Machine-learned estimates follow: all values approximate what the named method would give, and none is a calculation or measurement. Some random noise has been added.

For reference, the ML-predicted r2SCAN relaxed work of separation for TiSi2(001) (C49 structure) covered first with a sheet density of 7.4e14 phosphorus atoms per cm² and then with Sn(100) (remark: not checked against measurements) is 0.5 J/m^2.
The ML-predicted HSE06 data give the binding energy (positive if they attract) (between neutral defects) for a defect pair of Cd incorporated on the Si sublattice and Cu at an interstitial site in zinc-blende Si0.5Ge0.5 (an ordered alloy) as 1.75 eV.
For the dopant-decorated vacancy As3V in Ge, the total association energy (energy released when the vacancy and all dopants come together, all species neutral) expected from ML-predicted HSE06 is 4.7 eV.
For Pt3Sn(111) on S-terminated Ti2SC(0001) (211 MAX structure) with an amount of oxygen equivalent to 0.69 ML where the two meet (remark: this method has passed no lab check, and failed one on pairs that react), the work of separation after relaxation at the ML-predicted r2SCAN+rVV10 level of theory is 0.5 J/m^2.
[ML-predicted r2SCAN] The interfacial segregation energy for a single sulfur interstitial at the interface of Si(100) with an overlayer of Eu (remark: an idealized interface) is -5.2 eV.
